About these data: all values are estimated by a machine-learned model of the named method and are neither calculated nor measured. Some random noise has been added.

For a system consisting of amorphous Al0.6Si0.4O1.7 on Si(001) with the Ag_i defect at the interface (remark: an idealized interface; a learned potential made the glass), the ML-estimated r2SCAN bulk-to-interface segregation energy is about -1.3 eV.
Checked the ML-estimated HSE06 neutral complex binding energy for the Cu_i defect in the first coordination shell of a single H interstitial in rhombohedral LaAlO3 and got about 1.06 eV.
The ML-estimated r2SCAN prediction for the interface segregation energy of substitutional P on the Ge site located at the Ge(001)/Os boundary (remark: an idealized interface) is -1.6 eV.
The value we adopt for the ML-estimated r2SCAN bulk-to-interface transfer energy (dopant energy at the best interface site minus that in the semiconductor) of substitutional Si on the Ge site at the buried interface of Mo8P5 (relaxed from COD 1527600)-covered Ge(001) (remark: an idealized interface) is 0.1 eV.
The table lists the ML-estimated HSE06 binding energy (cost of moving the two defects far apart, all species neutral) for the Na-on-Ge substitution and an extra Cu atom between lattice sites on neighbouring sites in SiGe, ordered as zinc blende (the real alloy is random) as 2.6 eV.
At the ML-estimated HSE06 level, the incremental binding energy (separate cluster and interstitial minus the combined complex, all neutral) for the Pd_i defect bound to a vacancy decorated with three Te on adjacent substitutional sites in silicon is about 1.5 eV.
What does ML-estimated HSE06 give for the binding energy (separated minus paired, all defects neutral) of a complex of substitutional Fe and the Cl-on-Si substitution at nearest-neighbour separation in silicon? 2.1 eV.
System: Mg at a site normally held by Ga as a nearest neighbour of an empty P lattice site in GaP; functional: ML-estimated HSE06; defect-pair binding energy (all species neutral, positive for attraction): 2.5 eV.
Going by ML-estimated r2SCAN, the segregation energy for the Zr5Ge3/Ge(110) heterointerface hosting Al at a site normally held by Ge (remark: an idealized interface) should be -0.5 eV.
Note on the CuAu(101)/C54-type TiSi2(111) junction incorporating 0.20 ML of Mg (remark: this method has passed no lab check, and failed one on pairs that react): relaxed separation work (lower of the values for leaving the impurity on the film or on the substrate) with ML-estimated r2SCAN+rVV10 is 2.27 J/m2.
ML-estimated HSE06 pair binding energy (energy of the isolated neutral defects minus that of the neutral pair) for a complex of O substituting for Te and an extra C atom between lattice sites at nearest-neighbour separation in CdTe (F-43m): about 2.6 eV.
